ML estimates for possibly hypothetical materials (not calculations).

ML-r2SCAN run on Ni₂Cu₆O₇ [#225] finished: optical absorption per unit volume of a small spherical particle in water between 700 and 1350 nm = 13.2 μm²/μm³
ML-r2SCAN run on Fe₄IrRh₅ [#99] finished: optical absorption per unit volume of a small spherical particle in water between 700 and 1350 nm = 2.80 μm²/μm³
ML-r2SCAN run on Ba3Zn2Ga4 [P-6m2] finished: optical absorption per unit volume of a small spherical particle in water between 700 and 1350 nm = 6.92 μm²/μm³
ML-r2SCAN run on MgGaCr [#131] finished: optical absorption per unit volume of a small spherical particle in water between 700 and 1350 nm = 4.71 μm²/μm³
ML-r2SCAN run on Ga₂AlLa [#62] finished: optical absorption per unit volume of a small spherical particle in water between 700 and 1350 nm = 3.66 μm²/μm³
ML-r2SCAN run on Mg3Zn [Pm-3m] finished: optical absorption per unit volume of a small spherical particle in water between 700 and 1350 nm = 1.12 μm²/μm³
ML-r2SCAN run on Cr₂Zr₅La₃O₄ [#47] finished: optical absorption per unit volume of a small spherical particle in water between 700 and 1350 nm = 5.26 μm²/μm³
ML-r2SCAN run on Zn₂PtSrGe [#44] finished: optical absorption per unit volume of a small spherical particle in water between 700 and 1350 nm = 6.09 μm²/μm³